Estimated by a model fitted to DFT

{"formula": "SrBi₂Ta₂O₉ (100) [Cmc2₁]/GaP (110) [F4̄3m] interface", "xc": "ML-estimated r2SCAN+rVV10", "work of separation [J/m²]": 0.93}
{"formula": "Sr₃P₄ (010) [Fdd2]/BaMg₂P₂ (0001) [P3̄m1] interface", "xc": "ML-estimated r2SCAN+rVV10", "work of separation [J/m²]": 0.71}
{"formula": "VRh₃ (111) [Pm3̄m]/TbHg (111) [Pm3̄m] interface", "xc": "ML-estimated r2SCAN+rVV10", "work of separation [J/m²]": 3.45}
{"formula": "Ti₃AlC₂ (0001) [P6₃/mmc]/ZrO₂ (100) [Pca2₁] interface", "xc": "ML-estimated r2SCAN+rVV10", "remark": "this method failed a lab check: work of separation", "work of separation [J/m²]": 3.32}
{"formula": "CaTi₂O₄ (021) [Cmcm]/Al (110) [Fm3̄m] interface", "xc": "ML-estimated r2SCAN+rVV10", "work of separation [J/m²]": 2.59}
{"formula": "V (100) [Im3̄m]/Pd₂Si (101̄0) [P6̄2m] interface", "xc": "ML-estimated r2SCAN+rVV10", "work of separation [J/m²]": 4.18}
{"formula": "In (001) [I4/mmm]/ZnSe (110) [F4̄3m] interface", "xc": "ML-estimated r2SCAN+rVV10", "remark": "this method failed a lab check: work of separation", "work of separation [J/m²]": 0.63}
{"formula": "P21/c NdSe2(100) on Fm-3m PbS(100)", "xc": "ML-estimated r2SCAN+rVV10", "work of separation [J/m²]": 0.83}
{"formula": "GaF₃ (101̄4) [R3̄c]/ZnSe (110) [F4̄3m] interface", "xc": "ML-estimated r2SCAN+rVV10", "work of separation [J/m²]": 0.68}
{"formula": "P63/mmc Ti3Al(10-10) on Pm-3m LaMg(111)", "xc": "ML-estimated r2SCAN+rVV10", "work of separation [J/m²]": 2.58}
{"formula": "Sr (001) coating on SiC (101̄0) (4H structure)", "xc": "ML-estimated r2SCAN+rVV10", "remark": "this method failed its lab check", "work of separation [J/m²]": 2.22}
{"formula": "RbF (100) [Fm3̄m]/MgTi₂O₅ (110) [Cmcm] interface", "xc": "ML-estimated r2SCAN+rVV10", "work of separation [J/m²]": 0.6}
{"formula": "P21/m Ir4Si5(100) on P213 CoSi(111)", "xc": "ML-estimated r2SCAN+rVV10", "work of separation [J/m²]": 3.51}
{"formula": "YCuS₂ (001) [Pnma]/K₂PdCl₄ (100) [P4/mmm] interface", "xc": "ML-estimated r2SCAN+rVV10", "work of separation [J/m²]": 0.26}
{"formula": "P-43m Cu3VSe4(110) on P4mm BaTiO3(110)", "xc": "ML-estimated r2SCAN+rVV10", "work of separation [J/m²]": 0.83}
{"formula": "Fm-3m ThGe(100) on F-43m TiCoSb(110)", "xc": "ML-estimated r2SCAN+rVV10", "remark": "this method failed a lab check: work of separation", "work of separation [J/m²]": 2.23}
{"formula": "Ba₂ZnAs₂ (110) [Ibam]/CaF₂ (111) [Fm3̄m] interface", "xc": "ML-estimated r2SCAN+rVV10", "work of separation [J/m²]": 0.3}
{"formula": "GaAs (110) [F4̄3m]/La₂GeI₂ (0001) [R3̄m] interface", "xc": "ML-estimated r2SCAN+rVV10", "work of separation [J/m²]": 0.19}
{"formula": "Gd₂Ti₂O₇ (100) [Fd3̄m]/PtS (101) [P4₂/mmc] interface", "xc": "ML-estimated r2SCAN+rVV10", "work of separation [J/m²]": 1.4}
{"formula": "TiAlN₂ (001) [P4/mmm] [rock salt (100)]/AuSn (101̄0) [P6₃/mmc] interface", "xc": "ML-estimated r2SCAN+rVV10", "work of separation [J/m²]": 1.5}
{"formula": "Im-3m Ta(100) on P-62m TaN(11-20)", "xc": "ML-estimated r2SCAN+rVV10", "work of separation [J/m²]": 4.12}
{"formula": "TlInSe₂ (110) [I4/mcm]/Na₂O (110) [Fm3̄m] interface", "xc": "ML-estimated r2SCAN+rVV10", "work of separation [J/m²]": 1.13}
{"formula": "Ir (110) [Fm3̄m]/Rh₂P (110) [Fm3̄m] interface", "xc": "ML-estimated r2SCAN+rVV10", "work of separation [J/m²]": 4.71}
{"formula": "CdS (112̄0) [P6₃mc]/BeS (100) [F4̄3m] interface", "xc": "ML-estimated r2SCAN+rVV10", "work of separation [J/m²]": 1.19}
{"formula": "Pm-3m TiTc(110) on P6/mmm BaAg5(10-10)", "xc": "ML-estimated r2SCAN+rVV10", "work of separation [J/m²]": 2.4}
{"formula": "Ti (0001) coating on NaTaO₃ (001) (orthorhombic perovskite type)", "xc": "ML-estimated r2SCAN+rVV10", "remark": "this method failed a lab check: a work of adhesion's change between two substrates", "work of separation [J/m²]": 2.64}
{"formula": "TiGa₃ (112) [I4/mmm]/Ru (0001) [P6₃/mmc] interface", "xc": "ML-estimated r2SCAN+rVV10", "work of separation [J/m²]": 4}
{"formula": "Fm-3m K2PtCl6(110) on I41/amd GdVO4(100)", "xc": "ML-estimated r2SCAN+rVV10", "work of separation [J/m²]": 0.32}
{"formula": "Fm-3m ThSe(100) on P63/mmc C(0001)", "xc": "ML-estimated r2SCAN+rVV10", "work of separation [J/m²]": 0.37}
{"formula": "WTe₂ (001) [Pmn2₁]/Ag (110) [Fm3̄m] interface", "xc": "ML-estimated r2SCAN+rVV10", "work of separation [J/m²]": 0.87}
{"formula": "Zr₂Si (211) [I4/mcm]/PdCoO₂ (011̄2) [R3̄m] interface", "xc": "ML-estimated r2SCAN+rVV10", "work of separation [J/m²]": 3.64}
{"formula": "AlF₃ (112̄0) [R3̄c]/Li₂S (110) [Fm3̄m] interface", "xc": "ML-estimated r2SCAN+rVV10", "work of separation [J/m²]": 0.97}